Estimates, from a fitted model

Columns: ML-estimated refractive index; ML-estimated Debye temperature [K]; ML-estimated formation enthalpy [eV/atom]; ML-estimated thermal conductivity [W/mK]
BBrF6 | 1.45 197 -1.80 1.5
GeC | 2.77 741 0.12 536
Ga2S2Te | 2.51 247 -0.81 2.5
Eu2SiO4Se | 2.15 346 -3.09 3.3
Cr3Ca2Cs2O12 (P213) | 1.82 276 -2.29 1.7
Tl2Zn2Se3O12 | 1.82 244 -1.07 1.3
Sr(HO)2 | 1.58 337 -2.01 8
HoH6Se2NO9 | 1.69 297 -1.26 1.0
SmSc0.2Al0.8O3 (Pnma) | 2.03 569 -3.74 3.2
Pr1.85Tb0.15SeO2 (I4/mmm) | 2.36 332 -3.45 4.3
Ni2Rb2Se3O12 | 1.68 302 -1.22 2.4
Na2CaSe2O8 | 1.60 350 -1.73 1.6
SnBe2O4 | 1.83 670 -2.58 14
Rb6SeI4 | 1.73 120 -1.57 0.8
SrC0.94Ge0.06O3 | 1.65 412 -2.55 1.2
CaZrCr2O6 | 2.24 633 -3.02 3.5
SnC4O4 | 1.84 245 -0.74 3.1
RbVPtO5 | 2.20 296 -1.74 2.6
CsInSi2O6 | 1.68 421 -2.72 2.8
Zn0.9Mg0.1FeAlO4 | 2.03 644 -2.43 7.0
Ba3InCl2.7Ta0.3F6 | 1.69 216 -3.39 0.8
ZnSe0.13S0.87 | 2.32 330 -1.03 7.1
Fe3La2F12 | 1.53 347 -3.34 1.5
PbH0.08S0.92 | 4.14 167 -0.44 1.1
MgCa3GeAs4 | 3.21 301 -0.96 1.6
SmBrO2 (Imm2) | 2.02 262 -2.61 2.3
WS0.08Se1.92 | 3.98 233 -0.64 25
Al5Sc2F21 | 1.36 612 -3.99 7.1
AsSO4F | 1.63 252 -1.51 1.8
SmCuO(AsO4) (P-1) | 1.89 392 -2.19 3.1
NaNdTi4Sr2O12 | 2.31 555 -3.37 2.1
PbPt2F8 | 1.78 183 -1.61 0.9